Surrogate-model predictions

At the ML-HSE06 level, the first-neighbour pair formed by the Sc-on-Si substitution and a vacancy left by a missing C atom in 3C-SiC shows a E_B (neutral) of 3.95 eV.

At the ML-estimated HSE06 level, the 1NN complex of the V_O defect with one N atom in place of a host O atom in HfO2 (Pca21) (remark: shallow levels aren't counted) shows a thermodynamic +1/0 level above the valence band of 4.08 eV.

According to ML-predicted HSE06, the nearest-neighbour configuration of S occupying one Zn site and Li occupying one Zn site in zinc-blende ZnS (F-43m) (remark: shallow levels aren't counted) has a +1/0 ionization level above the VBM of 0.6 eV.

At the ML-predicted HSE06 level, the I_N-Mg_Si pair in beta-Si3N4 (remark: shallow levels aren't counted) shows a CBM-referenced depth of ε(0/-2) of 1.2 eV.

At the surrogate HSE06 level, the nearest-neighbour pair of As substituting for O and the Cu_i defect in alpha-quartz SiO2 (P3221) shows a defect-pair binding energy for As_O(-1) + Cu_i(-1) → As_O–Cu_i(-2) of 0.34 eV.

According to surrogate HSE06, Fe on Al's site next to Zn on Al's site in wurtzite AlN (remark: shallow levels aren't counted) has a position of the 0/-1 level above the VBM of 1.15 eV.

According to ML-HSE06, an I_Si substitution beside silver at a silicon site in silicon (remark: shallow levels aren't counted) has a +2/+1 thermodynamic level below the CBM of 0.92 eV.

At the ML-predicted HSE06 level, the first-neighbour pair formed by one Ag atom in place of a host In atom and substitutional Mg on the In site in bixbyite In2O3 shows a neutral complex dissociation energy of 0.95 eV.

According to estimated HSE06, a nearest-neighbor pair of a W_Zn substitution and phosphorus on the selenium site in cubic ZnSe (remark: shallow levels aren't counted) has a ε(+1/0) above the valence band maximum of 1.65 eV.

According to ML-estimated HSE06, the Lu_Al-Mo_La pair in rhombohedral perovskite LaAlO3 (remark: shallow levels aren't counted) has a location of ε(-1/-2) above the valence band edge of 4.95 eV.

According to estimated HSE06, Zn on Al's site next to interstitial Cu in theta-Al2O3 (C2/m) has a neutral complex dissociation energy of 6.21 eV.

According to ML-HSE06, Cl on N's site next to a vacancy of B in BN (F-43m) (remark: shallow levels aren't counted) has a +2/+1 level relative to the VBM of 0.21 eV.

According to estimated HSE06, Nb on Si's site next to interstitial C in hafnon, HfSiO4 has a binding energy (positive if they attract) (Nb_Si(-1) + C_i(-2) → Nb_Si–C_i(-3)) of 0.86 eV.

According to estimated HSE06, a complex of Co on the Si site and an extra, interstitial O atom in SiGe, ordered as zinc blende (the real alloy is random) has a Fermi-level-dependent binding energy at the conduction band's bottom of 0.31 eV.

At the ML-HSE06 level, a complex of Si substituting for La and a Na interstitial in hexagonal La2O3 shows a binding energy (positive if they attract) (Fermi level at the conduction band's bottom) of 0.29 eV.

According to ML-HSE06, the Fe_Mg substitutional defect as a nearest neighbour of Cr at an interstitial site in rock-salt MgO has a charge-neutral pair binding energy of 1.04 eV.